Estimates for ideal, clean interfaces

Pd2B(010)/YCu5(10-10) junction by estimated r2SCAN+rVV10 → work of separation (WoS) 3.05 J/m^2
CaH2(011)/NdScO3(001) junction by estimated r2SCAN+rVV10 → work of separation (WoS) 1.83 J/m^2
Fm-3m TiN(100) on Pnma PtGe(001) by estimated r2SCAN+rVV10 → work of separation (WoS) 1.4 J/m^2
Fm-3m Au(100) on Pm-3m TbHg(100) by estimated r2SCAN+rVV10 → work of separation (WoS) 3.34 J/m^2
In(110)/AlInAs2(100) [zincblende (110)] junction by estimated r2SCAN+rVV10 (remark: this method failed a lab check: work of separation) → work of separation (WoS) 0.85 J/m^2
LaMg(111)/TiSi2(111) [Fddd] junction by estimated r2SCAN+rVV10 → work of separation (WoS) 2.69 J/m^2
CsS(011)/CaP(10-10) junction by estimated r2SCAN+rVV10 → work of separation (WoS) 0.53 J/m^2
K2PtS2(001)/BaBr2(100) junction by estimated r2SCAN+rVV10 → work of separation (WoS) 0.28 J/m^2
La2BiO2(103)/Fe(110) junction by estimated r2SCAN+rVV10 → work of separation (WoS) 1.81 J/m^2
F-43m GaAs(110) on Fdd2 Ba3P4(010) by estimated r2SCAN+rVV10 → work of separation (WoS) 0.84 J/m^2
I-42d CuAlTe2(110) on I4mm Pb2ZrTiO6(100) [perovskite (110)] by estimated r2SCAN+rVV10 → work of separation (WoS) 0.89 J/m^2
P63/mmc Mg(10-11) on Pbam Bi2Al4O9(100) by estimated r2SCAN+rVV10 (remark: this method failed a lab check: work of separation) → work of separation (WoS) 1.17 J/m^2
Pm-3m ZrRu(110) on C2/m In2Ge2O7(110) by estimated r2SCAN+rVV10 (remark: this method failed a lab check: work of separation) → work of separation (WoS) 2.85 J/m^2
La(001)–HfN(110) interface by estimated r2SCAN+rVV10 (remark: this method has passed no lab check, and failed one on pairs that react) → interfacial cleavage energy 2.96 J/m^2
TaAs(001)/InN(10-10) junction by estimated r2SCAN+rVV10 (remark: this method failed a lab check: work of separation) → work of separation (WoS) 2.84 J/m^2
InSe(0001) [P-6m2]/RbHoS2(0001) junction by estimated r2SCAN+rVV10 → work of separation (WoS) 0.21 J/m^2
Sr3Ti2O7(001)/BaAgP(10-10) junction by estimated r2SCAN+rVV10 → work of separation (WoS) 0.57 J/m^2
Pd(100)/IrGe(011) junction by estimated r2SCAN+rVV10 → work of separation (WoS) 3.23 J/m^2
I41/amd WB(001) on P63/mmc AuSn(10-11) by estimated r2SCAN+rVV10 → work of separation (WoS) 2.14 J/m^2
P-3m1 SrZn2P2(0001) on P42/nmc HfO2(100) by estimated r2SCAN+rVV10 → work of separation (WoS) 1.26 J/m^2
Pm-3m KHgF3(110) on P63mc BeO(11-20) by estimated r2SCAN+rVV10 → work of separation (WoS) 1.23 J/m^2
Imm2 Cu2GeTe3(010) on P-3m1 CaMg2Sb2(10-11) by estimated r2SCAN+rVV10 (remark: this method failed a lab check: work of separation) → work of separation (WoS) 0.44 J/m^2
HfB12(111)/CdTe(111)B junction by estimated r2SCAN+rVV10 (remark: this method failed a lab check: work of separation) → work of separation (WoS) 1.12 J/m^2
Tl(0001)–AlF3(11−20) interface by estimated r2SCAN+rVV10 (remark: this method failed a lab check: a work of adhesion's change between two substrates) → interfacial cleavage energy 0.3 J/m^2
InS(100)/InSb(110) junction by estimated r2SCAN+rVV10 → work of separation (WoS) 0.25 J/m^2
CaHI(001)/Cu2HgGeS4(001) junction by estimated r2SCAN+rVV10 → work of separation (WoS) 0.31 J/m^2
Sn(100)–C-terminated Ti3AlC(001) interface by estimated r2SCAN+rVV10 (remark: this method has passed no lab check, and failed one on pairs that react) → interfacial cleavage energy 2.14 J/m^2
P6222 NbGe2(10-11) on P-62m CaAgAs(10-10) by estimated r2SCAN+rVV10 (remark: this method failed a lab check: work of separation) → work of separation (WoS) 1.81 J/m^2
Pt(110)/Mg2SiO4(010) junction by estimated r2SCAN+rVV10 (remark: this method failed a lab check: work of separation) → work of separation (WoS) 1.52 J/m^2
BaGeF6(11-20)/hexagonal CdSe(10-10) junction by estimated r2SCAN+rVV10 → work of separation (WoS) 0.27 J/m^2
TbMg(100)/B6O(01-12) junction by estimated r2SCAN+rVV10 (remark: this method failed a lab check: work of separation) → work of separation (WoS) 3.83 J/m^2
Fm-3m Co2MnSi(110) on Im-3m W(111) by estimated r2SCAN+rVV10 → work of separation (WoS) 4.44 J/m^2